Machine-learning estimates, not calculations

Task: estimate the estimated r²SCAN+rVV10 result for the BiSe₂(100)/InGaP₂(001) [zincblende (100)] interface.
Answer: work of separation 0.86 J/m²

Q: What does estimated r²SCAN+rVV10 give for Pm-3m MgAu(111) on P63/mcm Hf5Ge3(10-11)?
A: The work of separation is 2.8 J/m².

Task: estimate the estimated r²SCAN+rVV10 result for the Hf₅Ge₃(101̄0)/TlBr(110) interface (remark: this method failed a lab check: work of separation).
Answer: work of separation 1.48 J/m²

Task: estimate the estimated r²SCAN+rVV10 result for the Pt₃Te₄(0001)/ZnAl₂S₄(110) interface (remark: this method failed a lab check: work of separation).
Answer: work of separation 0.26 J/m²

Q: What does estimated r²SCAN+rVV10 give for Sr(001) on OsO2(101) (rutile structure) (remark: this method has passed no lab check, and failed one on pairs that react)?
A: The work of separation is 2.24 J/m².

Task: estimate the estimated r²SCAN+rVV10 result for the Ta₅N₆(101̄0)/Cu(100) interface.
Answer: work of separation 3.62 J/m²

Q: What does estimated r²SCAN+rVV10 give for the Nb₂C(100)/Ca₂Ge(100) interface (remark: this method failed a lab check: work of separation)?
A: The work of separation is 2.18 J/m².

Task: estimate the estimated r²SCAN+rVV10 result for the NaF(100)/HgCdTe₂(001) [zincblende (100)] interface.
Answer: work of separation 0.25 J/m²

Task: estimate the estimated r²SCAN+rVV10 result for the SrTiO₃(110)/RbLaO₂(101̄4) interface.
Answer: work of separation 0.61 J/m²

Task: estimate the estimated r²SCAN+rVV10 result for the RbPrSe₂(0001)/Tm₂O₂S(0001) interface.
Answer: work of separation 0.32 J/m²

Q: What does estimated r²SCAN+rVV10 give for the K₃OI(110)/Cu₂O(110) interface?
A: The work of separation is 1.29 J/m².

Task: estimate the estimated r²SCAN+rVV10 result for the SnS₂(0001)/BaHBr(001) interface.
Answer: work of separation 0.28 J/m²

Q: What does estimated r²SCAN+rVV10 give for the cubic HfO₂(110)/SiC(110) [F4̄3m] interface?
A: The work of separation is 2.52 J/m².

Q: What does estimated r²SCAN+rVV10 give for the Pd(100)/YPtSb(110) interface (remark: this method failed a lab check: work of separation)?
A: The work of separation is 3.07 J/m².

Q: What does estimated r²SCAN+rVV10 give for the V₂GaC(0001)/WC(101̄1) interface?
A: The work of separation is 5.16 J/m².

Task: estimate the estimated r²SCAN+rVV10 result for the hexagonal YSi₂(101̄0)/ErMg(110) interface.
Answer: work of separation 2.41 J/m²

Q: What does estimated r²SCAN+rVV10 give for P4/mmm CoPt(001) on I-4 ZnGa2Se4(100) (remark: this method failed a lab check: work of separation)?
A: The work of separation is 1.89 J/m².

Q: What does estimated r²SCAN+rVV10 give for Pbam Ti9Se2(100) on Pm-3m TbZn(100)?
A: The work of separation is 3.17 J/m².

Task: estimate the estimated r²SCAN+rVV10 result for Cmcm InI(010) on Fd-3m C(110).
Answer: work of separation 0.92 J/m²

Q: What does estimated r²SCAN+rVV10 give for the VN(100)/GaAs(110) interface (remark: this method failed a lab check: work of separation)?
A: The work of separation is 0.78 J/m².

Q: What does estimated r²SCAN+rVV10 give for Pm-3m YMg(111) on P-3m1 MgI2(0001) (remark: this method failed a lab check: work of separation)?
A: The work of separation is 0.42 J/m².

Q: What does estimated r²SCAN+rVV10 give for the Ta₂C(0001)/SrAs(101̄0) interface (remark: this method failed a lab check: work of separation)?
A: The work of separation is 2.48 J/m².

Q: What does estimated r²SCAN+rVV10 give for the Au(110)/Ti₂InN(0001) interface?
A: The work of separation is 4.03 J/m².

Task: estimate the estimated r²SCAN+rVV10 result for the Ti₃Se₄(101̄0)/Mo(100) interface.
Answer: work of separation 2.44 J/m²

Q: What does estimated r²SCAN+rVV10 give for the Mo(111)/Ba₃SnO(100) interface?
A: The work of separation is 2.11 J/m².

Q: What does estimated r²SCAN+rVV10 give for Immm Nb3B4(001) on Pnma TlF3(101) (remark: this method failed a lab check: work of separation)?
A: The work of separation is 6.44 J/m².

Task: estimate the estimated r²SCAN+rVV10 result for Zr(0001) on LaAlO3(10−10) (rhombohedral perovskite structure) (remark: this method failed a lab check: a work of adhesion's change between two substrates).
Answer: work of separation 2.47 J/m²

Task: estimate the estimated r²SCAN+rVV10 result for the Ca(001)/Ti₂N(110) interface (remark: this method has passed no lab check, and failed one on pairs that react).
Answer: work of separation 1.83 J/m²

Task: estimate the estimated r²SCAN+rVV10 result for the Pd₄S(110)/Cr₃C₂(001) interface.
Answer: work of separation 4.32 J/m²

Task: estimate the estimated r²SCAN+rVV10 result for the YGe₃(001)/ThOTe(001) interface (remark: this method failed a lab check: work of separation).
Answer: work of separation 0.45 J/m²

Q: What does estimated r²SCAN+rVV10 give for P6/mmm TaB2(10-11) on Pm-3m YAg(111)?
A: The work of separation is 2.57 J/m².

Q: What does estimated r²SCAN+rVV10 give for the KTaO₃(110)/ZnO(112̄0) interface?
A: The work of separation is 1.18 J/m².